Learned estimates of DFT results (not simulated directly)

Task: estimate the ML-r²SCAN+rVV10 result for Rb₂CaO₂ (I4/mmm).
Answer: shear elastic modulus 11.6 GPa

Q: What does ML-r2SCAN give for CaNb₄ZnO₁₂ (P4̄)?
A: The direction-averaged coefficient of linear thermal expansion (CLTE) at 300 K is 7.9 ppm/°C.